Crystal & Space group & Functional & Free-carrier plasma frequency [eV] \\
\hline
Mn₂CuO₆ & P4₂/mnm & ML-r²SCAN & 1.26 \\